Estimated by a model fitted to DFT

Crystal & Method & Remark & Result \\
\hline
tetragonal Hf$_{3}$Ge$_{2}$(110) grown on WC-type MoP(10$\bar{1}$1) & ML-estimated r²SCAN+rVV10 & - & work per unit area to separate the interface into two free surfaces 3.65 J/m² \\
hexagonal Ru(10$\bar{1}$1) grown on wurtz-stannite Cu$_{2}$CdSiSe$_{4}$(010) & ML-estimated r²SCAN+rVV10 & this method failed a lab check: work of separation & work per unit area to separate the interface into two free surfaces 2.1 J/m² \\
Pnma MgB4(101) on P63mc BeO(11-20) & ML-estimated r²SCAN+rVV10 & - & work per unit area to separate the interface into two free surfaces 1.44 J/m² \\
I4/mmm NbGa3(112) on P2/c ScNbO4(110) & ML-estimated r²SCAN+rVV10 & this method failed a lab check: work of separation & work per unit area to separate the interface into two free surfaces 0.94 J/m² \\
rhombohedral MoS$_{2}$(0001) grown on rhombohedral KSmS$_{2}$(0001) & ML-estimated r²SCAN+rVV10 & - & work per unit area to separate the interface into two free surfaces 0.24 J/m² \\
bcc Na(100) grown on tetragonal Ta$_{4}$N$_{5}$(001) & ML-estimated r²SCAN+rVV10 & - & work per unit area to separate the interface into two free surfaces 0.91 J/m² \\
cubic InP(110) grown on cubic Y$_{3}$Al$_{5}$O$_{12}$(110) & ML-estimated r²SCAN+rVV10 & - & work per unit area to separate the interface into two free surfaces 1.2 J/m² \\
hexagonal WC(10$\bar{1}$0) grown on orthorhombic Cr$_{3}$C$_{2}$(001) & ML-estimated r²SCAN+rVV10 & - & work per unit area to separate the interface into two free surfaces 6.28 J/m² \\
body-centered tetragonal In(101) grown on monoclinic LaNbO$_{4}$(110) & ML-estimated r²SCAN+rVV10 & this method failed a lab check: work of separation & work per unit area to separate the interface into two free surfaces 0.62 J/m² \\
CaCu5-type YCo$_{5}$(10$\bar{1}$0) grown on tetragonal Sn(100) & ML-estimated r²SCAN+rVV10 & - & work per unit area to separate the interface into two free surfaces 3.34 J/m² \\
monoclinic Pt$_{5}$Se$_{4}$(001) grown on tetragonal Ni$_{3}$P(100) & ML-estimated r²SCAN+rVV10 & - & work per unit area to separate the interface into two free surfaces 1.87 J/m² \\
rhombohedral InBO$_{3}$(10$\bar{1}$1) grown on rhombohedral KYS$_{2}$(10$\bar{1}$4) & ML-estimated r²SCAN+rVV10 & - & work per unit area to separate the interface into two free surfaces 0.92 J/m² \\
hexagonal WN(10$\bar{1}$0) grown on orthorhombic SrHfO$_{3}$(001) & ML-estimated r²SCAN+rVV10 & this method failed a lab check: work of separation & work per unit area to separate the interface into two free surfaces 1.4 J/m² \\
cubic Laves phase PrPt$_{2}$(100) grown on orthorhombic IrGe(011) & ML-estimated r²SCAN+rVV10 & - & work per unit area to separate the interface into two free surfaces 3.17 J/m² \\
hexagonal Ru(10$\bar{1}$0) grown on trigonal AgScSe$_{2}$(10$\bar{1}$0) & ML-estimated r²SCAN+rVV10 & this method failed a lab check: work of separation & work per unit area to separate the interface into two free surfaces 2.34 J/m² \\
tetragonal SnO$_{2}$(110) grown on monoclinic BeP$_{2}$(11$\bar{1}$) & ML-estimated r²SCAN+rVV10 & - & work per unit area to separate the interface into two free surfaces 1.53 J/m² \\
rutile IrO$_{2}$(101) grown on hexagonal Nb$_{2}$AlC(0001) & ML-estimated r²SCAN+rVV10 & - & work per unit area to separate the interface into two free surfaces 5.83 J/m² \\
R-3m RbSmSe2(0001) on F-43m GaN(110) & ML-estimated r²SCAN+rVV10 & - & work per unit area to separate the interface into two free surfaces 0.43 J/m² \\
trigonal Sb$_{2}$Te(0001) grown on cubic BaS(100) & ML-estimated r²SCAN+rVV10 & this method failed a lab check: work of separation & work per unit area to separate the interface into two free surfaces 0.33 J/m² \\
hexagonal Zr$_{5}$Si$_{3}$(10$\bar{1}$0) grown on rhombohedral Ni$_{3}$S$_{2}$(01$\bar{1}$2) & ML-estimated r²SCAN+rVV10 & - & work per unit area to separate the interface into two free surfaces 4.11 J/m² \\
Cd(0001) coating on rutile-type TiO$_{2}$(110) & ML-estimated r²SCAN+rVV10 & this method failed a lab check: a work of adhesion's change between two substrates & reversible work per unit area to separate the interface into two free surfaces 0.82 J/m² \\
P63mc MgTe(10-10) on F-43m AlP(111)A & ML-estimated r²SCAN+rVV10 & - & work per unit area to separate the interface into two free surfaces 0.63 J/m² \\
L10 MnPt(001) grown on α-Ge$_{3}$N$_{4}$(10$\bar{1}$0) & ML-estimated r²SCAN+rVV10 & this method failed a lab check: work of separation & work per unit area to separate the interface into two free surfaces 3.01 J/m² \\
C15 LuIr$_{2}$(100) grown on half-Heusler NbFeSb(100) & ML-estimated r²SCAN+rVV10 & this method failed a lab check: work of separation & work per unit area to separate the interface into two free surfaces 3.38 J/m² \\
P63mc BeO(11-20) on I4/mmm Ca4P2O(001) & ML-estimated r²SCAN+rVV10 & - & work per unit area to separate the interface into two free surfaces 0.69 J/m² \\
I4/m Zr5Te4(100) on R-3 CaSnF6(01-12) & ML-estimated r²SCAN+rVV10 & this method failed a lab check: work of separation & work per unit area to separate the interface into two free surfaces 0.67 J/m² \\
cubic BaO(100) grown on cubic CsPbF$_{3}$(100) & ML-estimated r²SCAN+rVV10 & - & work per unit area to separate the interface into two free surfaces 0.41 J/m² \\
Pmmn Cu3Ge(001) on R-3m RbTbS2(10-11) & ML-estimated r²SCAN+rVV10 & this method failed a lab check: work of separation & work per unit area to separate the interface into two free surfaces 0.63 J/m² \\
P4/mmm MnPd(110) on Pm-3m KZnF3(110) & ML-estimated r²SCAN+rVV10 & this method failed a lab check: work of separation & work per unit area to separate the interface into two free surfaces 0.97 J/m² \\
L12 CuAu$_{3}$(110) grown on rhombohedral LaCuO$_{3}$(01$\bar{1}$2) & ML-estimated r²SCAN+rVV10 & - & work per unit area to separate the interface into two free surfaces 2.33 J/m² \\
hexagonal YGa$_{2}$(0001) grown on β-K$_{2}$SO$_{4}$(001) & ML-estimated r²SCAN+rVV10 & this method failed a lab check: work of separation & work per unit area to separate the interface into two free surfaces 0.65 J/m² \\
tetragonal AgAlSe$_{2}$(101) grown on tetragonal CdGeAs$_{2}$(101) & ML-estimated r²SCAN+rVV10 & - & work per unit area to separate the interface into two free surfaces 0.76 J/m² \\